Surrogate-model predictions

According to ML-estimated HSE06, a nearest-neighbor pair of a sodium interstitial and a missing germanium atom in diamond-cubic Ge has a binding energy (positive if they attract) (between neutral defects) of 1.3 eV.
According to estimated HSE06, a Sr atom occupying a Hf site beside S on the O site in HfZrO4 (Pc) (an ordered alloy) has a Fermi-level-dependent binding energy at the host's own trapped hole's level of 0.63 eV.
According to ML-HSE06, Li on Ga's site next to Mg on Ga's site in GaSb-I has a stabilization energy of the pair in Li_Ga(-2) + Mg_Ga(-1) + 2 h⁺ → Li_Ga–Mg_Ga(-1) of -0.05 eV.
According to ML-HSE06, the first-neighbour pair formed by the B_In substitutional defect and the Lu-on-Ga substitution in crystalline InGaZnO4, with Ga and Zn ordered in rows has a binding energy in the neutral charge state of 0.41 eV.
According to ML-predicted HSE06, a beryllium atom occupying a carbon site next to a manganese interstitial in C (Fd-3m) has a fixed-charge binding energy (q = 0) of 4.7 eV.
According to ML-predicted r2SCAN, Mo on the Au site paired with a Au vacancy in fcc Au has a kinetic barrier to long-range diffusion of 0.55 eV.
According to ML-predicted HSE06, tantalum substituting for aluminum next to an extra, interstitial nickel atom in wurtzite AlN (remark: shallow levels aren't counted) has a transition level above valence band (+2/+1) of 3.34 eV.
According to ML-estimated HSE06, magnesium on the copper site next to a phosphorus atom occupying an oxygen site in cuprite Cu2O (remark: shallow levels aren't counted) has a +1/0 level, VBM-referenced of 0.14 eV.